Estimates, from a fitted model

# ML-estimated formation enthalpy [eV/atom]; ML-estimated thermal conductivity [W/(m K)]; ML-estimated average volume per atom [Å³/atom]; ML-estimated shear modulus [GPa]; ML-estimated bulk modulus [GPa]
V0.92P0.92O3.76Te0.24, -2.4 3.37 12.37 43.6 59
Rb2TcBr6, -1.3 0.65 32.3 7.4 15
Pb2Rb, -0.25 5.6 38.1 8.1 20
S7Ir2Yb2, -1.2 4.84 18.74 43.5 90
B2AuSeF13, -2.1 1.17 14.19 6.1 11
Sn2Br, -0.43 1.59 31.1 11.8 26
NdMn2, -0.04 3.52 19.20 26.7 63
BaGd2S4, -2.4 1.36 25.5 32.3 63
Cs3Mn2Tl2CoO6, -1.5 0.87 21.1 15.6 37
GdIr (Pm-3m), -0.70 20.1 20.4 40.8 120
Pd4Au, -0.04 67 15.19 47.0 190
Zr3Ni2 (P-3m1), -0.40 7.8 18.06 33.1 120
VNi, -0.13 36.9 12.13 83 190
K7RePb6O13, -1.5 1.02 19.95 14.6 29
Cs3Bi4S3Cl9, -1.3 0.359 31.5 9.4 18
Al4SnSe8, -0.9 1.13 26.1 17.4 32